Machine-learning estimates, not calculations

Formula  Space group  Case  Theory  Result
h-BN  P63/mmc  interstitial Ni next to interstitial Ni  ML-estimated HSE06  association energy for Ni_i^{•} + Ni_i^{•} → (Ni_i-Ni_i)^{••} (positive = bound) -0.57 eV
diamond cubic Si  Fd-3m  La on Si's site next to Pt on Si's site  ML-HSE06  association energy for neutral defects (positive = bound) 1.39 eV